Estimates for ideal, clean interfaces

{"compound": "cubic CaS(100) deposited on orthorhombic BaNb₂O₆(021)", "method": "ML-r2SCAN+rVV10", "work per unit area to separate the interface into two free surfaces [J m⁻²]": 0.6}
{"compound": "I4/mcm Ta5Si3(110) on P3221 SiO2(01-11)", "method": "ML-r2SCAN+rVV10", "remark": "this method failed a lab check: work of separation", "work per unit area to separate the interface into two free surfaces [J m⁻²]": 2.6}